# A fitted model's guesses for possibly hypothetical materials

ML-r2SCAN+rVV10 predicts that Si16La8.7Nb8.7O66.7 glass (remark: a learned potential made the glass) has a formation energy of -3.16 eV/atom.
ML-r2SCAN+rVV10 predicts that cobalt-hydrogen glass (64 at.% Co and 36 at.% H, 2.857 g/cm3) (remark: a learned potential made the glass) has a formation energy of 0.36 eV/atom.
ML-r2SCAN predicts that glassy cobalt-iron-titanium-boron (41 at.% Co, 35 at.% Fe, 9 at.% Ti and 15 at.% B) (remark: a learned potential made the glass) has a formation energy of -0.03 eV/atom.
ML-r2SCAN+rVV10 gives Hf28.2Y4.8La1.4O65.6 glass (remark: a learned potential made the glass) a formation energy of -3.77 eV/atom.
ML-r2SCAN+rVV10 predicts that germanium-tellurium-selenium glass (62 at.% Ge, 22 at.% Te and 16 at.% Se) (remark: a learned potential made the glass) has a formation energy of 0.06 eV/atom.
ML-r2SCAN+rVV10 predicts that Zn28.7Si7.9Ga7.5O55.8 glass (remark: a learned potential made the glass) has a formation energy of -1.98 eV/atom.
ML-r2SCAN+rVV10 gives amorphous In61Ga27B12 oxide (remark: a learned potential made the glass) a formation energy of -1.93 eV/atom.
ML-r2SCAN+rVV10 gives Si20.6B5.9Ti5.2Al3.1O65.2 glass (remark: a learned potential made the glass) a formation energy of -2.95 eV/atom.
ML-r2SCAN+rVV10 predicts that Si21.1Al12.2B2.5O64.2 glass (remark: a learned potential made the glass) has a formation energy of -2.98 eV/atom.
ML-r2SCAN+rVV10 gives germanium-silicon-arsenic-selenium glass (21 at.% Ge, 8 at.% Si, 5 at.% As and 66 at.% Se) (remark: a learned potential made the glass) a formation energy of -0.22 eV/atom.
ML-r2SCAN+rVV10 gives W23.3Zr2.3O74.4 glass (remark: a learned potential made the glass) a formation energy of -2.32 eV/atom.
ML-r2SCAN+rVV10 gives amorphous B55Si17C23H5 at 2.925 g/cm³ (remark: a learned potential made the glass) a formation energy of 0.26 eV/atom.
ML-r2SCAN predicts that amorphous Cu56Si44 (remark: a learned potential made the glass) has a formation energy of 0.12 eV/atom.
ML-r2SCAN+rVV10 predicts that Ta18.6Si7.7Mg6.3Ge2.5O48.7N16.2 glass (remark: a learned potential made the glass) has a formation energy of -2.46 eV/atom.
ML-r2SCAN+rVV10 gives zinc-antimony-tellurium-sulfur glass (14 at.% Zn, 3 at.% Sb, 14 at.% Te and 69 at.% S) (remark: a learned potential made the glass) a formation energy of -0.11 eV/atom.
ML-r2SCAN+rVV10 gives amorphous Si91Zr9 oxynitride with 34% N (remark: a learned potential made the glass) a formation energy of -2.27 eV/atom.
ML-r2SCAN+rVV10 gives Hf35.2Mg2.6O40.4N21.8 glass (remark: a learned potential made the glass) a formation energy of -2.95 eV/atom.
ML-r2SCAN predicts that glassy WTi (remark: a learned potential made the glass) has a formation energy of 0.20 eV/atom.
ML-r2SCAN+rVV10 predicts that Al30.1Ca14.2O48.5N7.2 glass (remark: a learned potential made the glass) has a formation energy of -3.00 eV/atom.
ML-r2SCAN+rVV10 gives amorphous Co58Ti28Zr14 oxide (remark: a learned potential made the glass) a formation energy of -2.59 eV/atom.
ML-r2SCAN+rVV10 gives amorphous Zn59Ta41 oxide (remark: a learned potential made the glass) a formation energy of -2.39 eV/atom.
ML-r2SCAN+rVV10 gives Zr30.1Sr4.9O65 glass (remark: a learned potential made the glass) a formation energy of -3.63 eV/atom.
ML-r2SCAN gives glassy iron-nickel-tantalum-phosphorus (44 at.% Fe, 25 at.% Ni, 17 at.% Ta and 14 at.% P) (remark: a learned potential made the glass) a formation energy of -0.15 eV/atom.
ML-r2SCAN+rVV10 gives Ta17.4Si13.1O69.6 glass (remark: a learned potential made the glass) a formation energy of -2.99 eV/atom.